Estimates for ideal, clean interfaces

Within ML-r²SCAN+rVV10, Cr3C2(001) [Pnma] deposited on LaRh2(111) [Fd-3m] is found to have a work of separation per unit area of 3.11 J/m2.
Fd-3m LaMg2(111) on Fm-3m AcH2(111) was studied in ML-r²SCAN+rVV10, where its work of separation per unit area equals 1.18 J/m2.
GaP(110) [F-43m] deposited on ZnGeP2(101) [I-42d] was studied in ML-r²SCAN+rVV10, where its work of separation per unit area equals 0.96 J/m2.
ZrRu(110) [Pm-3m] deposited on Ba3V2O8(01-12) [R-3m] was studied in ML-r²SCAN+rVV10 (remark: this method failed a lab check: work of separation), where its work of separation per unit area equals 1.3 J/m2.